Values estimated by a neural network for possibly hypothetical materials:

We ran ML-DFT-r2SCAN on C₃₂H₃₄Cl₄O₆W₂ [No. 197] and found that its direction-averaged coefficient of linear thermal expansion (CLTE) at room temperature is 25 ×10⁻⁶ K⁻¹. When CaB₂Te₁₄ [No. 128] is calculated with ML-r²SCAN, quasi-harmonic to first order, the r2SCAN-calculated average linear thermal expansivity at room temperature is 20 ×10⁻⁶ K⁻¹. We ran ML-r²SCAN, quasi-harmonic to first order on AlGa₃N₄ [No. 164] and found that its r2SCAN-calculated average linear thermal expansivity at room temperature is 4 ×10⁻⁶ K⁻¹. We ran ML-r²SCAN+rVV10 on chalcopyrite CdSnSb₂ and found that its direction-averaged coefficient of linear thermal expansion (CLTE) at room temperature is 6 ×10⁻⁶ K⁻¹. We ran ML-DFT-r2SCAN on ThZn12 [I4/mmm] and found that its direction-averaged coefficient of linear thermal expansion (CLTE) at room temperature is 18 ×10⁻⁶ K⁻¹. When Tl₃FeO₆ [No. 206] is calculated with ML-DFT-r2SCAN, the direction-averaged coefficient of linear thermal expansion (CLTE) at room temperature is 9 ×10⁻⁶ K⁻¹. We ran ML-r²SCAN, quasi-harmonic to first order on BaSc₂NiGe [No. 129] and found that its r2SCAN-calculated average linear thermal expansivity at room temperature is 13 ×10⁻⁶ K⁻¹. We ran ML-r²SCAN, quasi-harmonic to first order on ZnHgSn₂As₄ [No. 82] and found that its r2SCAN-calculated average linear thermal expansivity at room temperature is 7 ×10⁻⁶ K⁻¹. When LiAl₇O₂N₆ [No. 10] is calculated with ML-r²SCAN, quasi-harmonic to first order, the r2SCAN-calculated average linear thermal expansivity at room temperature is 4 ×10⁻⁶ K⁻¹. We ran ML-r²SCAN, quasi-harmonic to first order on HfCu₃Si₂ [No. 12] and found that its r2SCAN-calculated average linear thermal expansivity at room temperature is 12 ×10⁻⁶ K⁻¹. When Y₆In₅Ga [No. 65] is calculated with ML-r²SCAN, quasi-harmonic to first order, the r2SCAN-calculated average linear thermal expansivity at room temperature is 14 ×10⁻⁶ K⁻¹. When ZnSi₅P [No. 164] is calculated with ML-r²SCAN, quasi-harmonic to first order, the r2SCAN-calculated average linear thermal expansivity at room temperature is 5 ×10⁻⁶ K⁻¹.